Output of a DFT surrogate for real and hypothetical materials (not simulated directly):

ML-r2SCAN run on P2UO8(100) slab [P21/c] finished: surface energy = 0.38 J/m²
ML-r2SCAN run on Ni2In3 on Ge(001) finished: interface energy = 0.84 J/m²
ML-r2SCAN run on Tl4WO5 [P-1] finished: mean electron mass = 0.70 electron masses
ML-r2SCAN run on largely disordered LaRu on amorphous Al2O3 (remark: a learned potential made the glass; this method failed a lab check) finished: effective work function = 3.19 eV
ML-r2SCAN with HSE06 band edges run on Si15As11 [P2/m], substitutional N impurity at the As site (remark: further charges may be stable) finished: transition level above valence band (0/-1) = 1.36 eV
ML-r2SCAN+rVV10 run on La2In3Bi3 [Pmmm] finished: shear modulus = 19.6 GPa
ML-r2SCAN+U run on Li5NiCo3Ga3O12 [Pc] finished: predicted band gap = 0.81 eV
ML-r2SCAN+rVV10 run on La2Gd2Sc4Bi4O3 [F-43m] finished: shear modulus = 39.8 GPa